Machine-learning estimates, not calculations

ML-HSE06 gives As on O's site next to C on Hf's site in HfZrO4 (Pc) (an ordered alloy) a binding energy (As_O^{•} + C_Hf^{×} -> (As_O–C_Hf)^{•}, isolated defects minus complex) of 2.83 eV.
estimated HSE06 gives a substitutional vanadium impurity at the Si site neighboring a substitutional S impurity at the Si site in 4H-CSi (remark: shallow levels aren't counted) an E(0/-1) - E_VBM of 2.69 eV.
estimated HSE06 predicts that interstitial N neighboring a missing Hf atom in monoclinic HfO2 (No. 14) has a binding energy (neutral defects, isolated defects minus complex) of 4.99 eV.
surrogate HSE06 gives interstitial I diffusion in β-Ga2O3 (-1 charge state) a migration barrier of 0.78 eV.
surrogate HSE06 gives the O self-interstitial neighboring a substitutional Re impurity at the Al site in alpha-Al2O3 a binding energy (E_F = E_v + E_g/2, isolated defects minus complex) of 1.93 eV.
ML-estimated HSE06 predicts that Si on Ga's site next to Te on As's site in zinc-blende GaAs (F-43m) has a binding energy (n-type limit, E_F = E_c, isolated defects minus complex) of -0.25 eV.
ML-r2SCAN gives Sr migration by the vacancy mechanism in ZrO2 (P42/nmc) (tetragonal, on Zr's site, paired with a vacancy of Zr, charge -6) a migration barrier of 3.16 eV.
ML-predicted HSE06 predicts that a substitutional Li impurity at the Mg site neighboring a substitutional Fe impurity at the Mg site in MgO has a binding energy (Fe_Mg^{×} + Li_Mg′ -> (Fe_Mg–Li_Mg)′, isolated defects minus complex) of 0.11 eV.
surrogate HSE06 gives Si-vacancy-assisted migration of Si-site Se in Si (-2 charge state) a migration barrier of 1.89 eV.
ML-HSE06 gives interstitial H neighboring interstitial Cr in GaInO4Zn (No. 10) (modeled as an ordered alloy) a binding energy (neutral defects, isolated defects minus complex) of 0.45 eV.
surrogate r2SCAN gives Nb migration by the interstitial mechanism in ZnSe (F-43m) (zinc-blende, charge +5) a migration barrier of 1.87 eV.
ML-estimated r2SCAN predicts that interstitial Br diffusion in rhombohedral FOY (-1 charge state) has a migration barrier of 1.19 eV.